| Compound | Space group | Case | Functional | Remark | Result |
|---|---|---|---|---|---|
| amorphous Ti38Hf37La25 oxide | - | - | ML-r2SCAN with HSE06's shift | a learned potential made the glass; this method failed a lab check | estimated Tauc bandgap E$_g$ 4.4 eV |
| niobium vanadium carbide (Nb$_5$VC$_3$) | P31m, trigonal | - | ML-PBEsol | - | intrinsic resistivity at 300 K 39 μΩ·cm |
| Ca6Dy4P6S3 | C2/m | (010) surface | ML-r2SCAN | - | γ$_{surf}$ 0.8 J/m2 |
| tantalum vanadium molybdenum oxide (TaV$_2$MoO$_6$) | R3, rhombohedral | - | ML-HSE06 | - | estimated band gap 2.0 eV |
| Al$_3$Sc(111)/β-YF3-type YF$_3$(001) stack | - | - | ML-r2SCAN+rVV10 with HSE06 band edges | - | n-SBH 3.5 eV |
| calcium lanthanum aluminum oxide (CaLa$_2$Al$_2$O$_7$) | I4/mmm, tetragonal | - | ML-PBEsol | - | E$_f$ -3.3 eV per atom |
| monolayer WSi$_2$N$_4$/Cu(110) interface | - | - | ML-r2SCAN+rVV10 with HSE06 band edges | this method failed a lab check | n-SBH 0.5 eV |
| AgGa2AsSe2 | I-4m2 | Zn on Ga's site, in the growth that favours it most | ML-r2SCAN+rVV10 with HSE06 band edges | further charges may be stable | formation energy ΔE$_f$ with the Fermi level at the center of the bandgap 0.5 eV |
| Sc-Hf-Pt compound Sc$_3$HfPt$_4$ | R$\bar{3}$, rhombohedral | - | ML-r2SCAN | - | modulus of rigidity 37 GPa |
| monolayer HfSe$_2$/Ta$_2$Se interface | - | - | ML-r2SCAN+rVV10 | - | work per unit area to rigidly separate the interface 0.4 J/m2 |
| Au(001)/antifluorite-type Na$_2$O(110) stack | - | - | ML-r2SCAN+rVV10 with HSE06 band edges | - | n-SBH 1.6 eV |
| Pbcn W2C(101) on P4/mmm MnGa(101) | - | - | ML-r2SCAN+rVV10 | this method failed a lab check | interface separation energy 3.5 J/m2 |
| Mn3CoSnAs2 | I4mm | - | ML-r2SCAN | - | intrinsic resistivity at 300 K 68 μΩ·cm |
| magnesium cobalt telluride (Mg$_3$CoTe$_4$) | R3m, rhombohedral | - | ML-r2SCANh | without LO-TO splitting | highest Γ-point phonon frequency 286 1/cm |
| a-Si$_{0.72}$Mg$_{0.2}$La$_{0.08}$O$_{0.917}$N$_{0.562}$ | - | - | ML-r2SCAN | a learned potential made the glass | formation energy E$_f$ -2.2 eV per atom |
| Bi$_2$Hg$_2$CoZr$_4$La | R$\bar{3}$m, rhombohedral | - | ML-r2SCAN | - | average linear thermal expansion coefficient at 300 K 10 10⁻⁶/K |
| YCBr | C2/m, monoclinic | - | ML-r2SCAN+rVV10 | - | E$_f$ -1.3 eV per atom |
| a-As$_{54}$Sb$_{12}$Si$_6$Se$_{28}$ | - | - | ML-r2SCAN | a learned potential made the glass | static dielectric constant ε$_0$ 16 |
| strontium nickel fluoride (SrNiF$_4$) | Cc, monoclinic | - | ML-r2SCAN+U and HSE06 | - | ε(0) 9 |
| amorphous SiO2/HfO2 with an oxide layer of 50% Gd and 50% Sr | - | - | ML-r2SCAN | a learned potential made the glass; this method failed a lab check; the HfO2 is largely crystalline | Vth change -0.86 V |
| mercury zinc selenide (HgZnSe$_2$) | Pna2$_1$, orthorhombic | cobalt atom occupying a zinc lattice site | ML-DD-RSH-CAM | further charges may be stable | acceptor ionization energy (0/-) 1.8 eV |
| amorphous Ta62Ti22Si9Hf7 oxide | - | - | ML-r2SCAN+rVV10 | a learned potential made the glass | modulus of elasticity 95 GPa |
| calcium magnesium tungsten selenide (Ca$_2$MgWSe$_6$) | P2$_1$/c, monoclinic | selenium vacancy diffusion, ion charge: -2, path: the easiest | ML-r2SCAN on a learned potential's paths | - | activation energy for migration 0.9 eV |
| InGaAs (In content 6.25%)/InGaSb (In content 25%) heterostructure, pseudomorphic on In$_{0.55}$Ga$_{0.45}$As(001) | - | - | ML-HSE06+SOC | this method failed a lab check | valence band offset ΔE$_v$ (positive if lower in In$_{0.25}$Ga$_{0.75}$Sb) -0.8 eV |